Machine-learning estimates, not calculations

[ML-predicted r2SCAN+rVV10] ε-Cu15Si4(110) on a tetragonal Ga2AsP(100) [zincblende (110)] substrate (remark: this method failed a lab check: work of separation): work of separation = 1.64 J/m²
[ML-predicted r2SCAN+rVV10] fcc Al(111) on a rhombohedral MoB2(10-11) substrate: work of separation = 3.51 J/m²